Rough figures, taken from calculations and perturbed at random.

The value we adopt for the approximate r2SCAN E(-/2-) - E_VBM of the Si–Ti complex (SiZr–TiZr) in monoclinic ZrO₂ (P2₁/c) (remark: some electrons of Si_Zr–Ti_Zr(-2) may be the host's own) is about 4.03 eV.
We report the approximate HSE06 E(+/0) - E_VBM for the In–Te complex (InSi–TeSi) in Si as about 1.06 eV.
In the approximate r2SCAN description of the Ca–F complex (Ca(Zr)–Fᵢ) in monoclinic ZrO₂ (remark: Ca_Zr–F_i(-1) can rearrange into a lower defect; the host may rearrange around Ca_Zr–F_i(-1); Ca_Zr–F_i can rearrange into a lower defect), the E(-/3-) - E_VBM is 1.1 eV.
Approximate PBE0 | the N–Si complex (NO–SiHf) in o-HfO₂ (Pca2₁) (remark: N_O–Si_Hf(+4) has rearranged away from the named sites) | E(4+/3+) - E_VBM | about 1.58 eV
